Rough figures, taken from calculations and perturbed at random.

Property: Eb (neutral defects, energy cost of separating the pair); system: a F–Al defect pair (F_O–Al_Hf) in ferroelectric orthorhombic hafnia; approximate DFT-HSE06 value: 5.5 eV.
What does approximate DFT-HSE06 give for the Eb (neutral defects, energy cost of separating the pair) of a Si–Fe defect pair (Si_Ga–Fe_Ga) in GaN (gallium nitride)? about 0.9 eV.
In the approximate DFT-HSE06 description of S on Si's site next to Se on Si's site in diamond cubic Si (Fd-3m), the Eb (neutral defects, energy cost of separating the pair) is 2.4 eV.
Note that the approximate DFT-HSE06 Eb (neutral defects, energy cost of separating the pair) for a Si–Bi defect pair (Si_i–Bi_Si) in Si (silicon) is -0.03 eV.
Q: What is the approximate DFT-HSE06 Eb (neutral defects, energy cost of separating the pair) for Al on Ga's site next to Li on Zn's site in InGaZnO4 (P2/m, an ordered alloy)? A: about -0.3 eV.
Within the approximate DFT-HSE06 approximation, the Eb (neutral defects, energy cost of separating the pair) for a Cr–B defect pair (Cr_i–B_Si) in Si (silicon) takes the value about 1.6 eV.
The Eb (neutral defects, energy cost of separating the pair) that approximate DFT-HSE06 assigns to a F–Be defect pair (F_i–Be_Ga) in GaN (gallium nitride) (remark: Be_Ga–F_i can rearrange into a lower defect; F_i can rearrange into a lower defect) is 2.52 eV.
Based on approximate DFT-HSE06, the Eb (neutral defects, energy cost of separating the pair) for a vacancy–F defect pair (Vac_Si–F_O) in Si2N2O (disilicon dinitride oxide) (No. 36) (remark: the host may rearrange around F_O–v_Si(0); the host may rearrange around F_O(0); v_Si can rearrange into a lower defect) is estimated at about 5.2 eV.
The entry for Ga on Sn's site next to Ga on Sn's site in rutile SnO2 (P42/mnm) records the approximate DFT-HSE06 Eb (neutral defects, energy cost of separating the pair) as about 0.2 eV.
System: C on Si's site next to F on O's site in alpha-quartz SiO2 (P3221) (remark: the host may rearrange around F_O(0)); functional: approximate DFT-HSE06; Eb (neutral defects, energy cost of separating the pair): about 2.23 eV.
Method: approximate DFT-HSE06; property: Eb (neutral defects, energy cost of separating the pair); structure: a N–Ta defect pair (N_i–Ta_Hf) in monoclinic hafnia (remark: Ta_Hf–N_i can rearrange into a lower defect; N_i can rearrange into a lower defect); value: about 2.57 eV.
Here the Eb (neutral defects, energy cost of separating the pair) for an O–Cl defect pair (O_i–Cl_O) in baddeleyite (zirconium dioxide) (remark: Cl_O–O_i(0) has rearranged away from the named sites) is given by approximate DFT-HSE06 as 3.2 eV.
Approximate DFT-HSE06 | Si on C's site next to interstitial F in 4H-SiC (P63mc) | Eb (neutral defects, energy cost of separating the pair) | about 1.74 eV
The approximate DFT-HSE06 functional places the Eb (neutral defects, energy cost of separating the pair) for a H–H defect pair (H_i–H_i) in beta-silicon carbide at about 2.7 eV.
For reference, the approximate DFT-HSE06 Eb (neutral defects, energy cost of separating the pair) for a Si–La defect pair (Si_Hf–La_Hf) in ordered Hf0.5Zr0.5O2 (No. 7, long-range-ordered alloy) is about 1.30 eV.
As for a Cl–C defect pair (Cl_O–C_O) in β-gallium(III) oxide, the Eb (neutral defects, energy cost of separating the pair) with approximate DFT-HSE06 comes out at 0.23 eV.
If approximate DFT-HSE06 is used for F on S's site next to P on S's site in 2H-MoS2 (P63/mmc), the resulting Eb (neutral defects, energy cost of separating the pair) is 0.69 eV.
Next is Ge on Si's site next to interstitial C in diamond cubic Si (Fd-3m), where approximate DFT-HSE06 puts the Eb (neutral defects, energy cost of separating the pair) at about 0.18 eV.
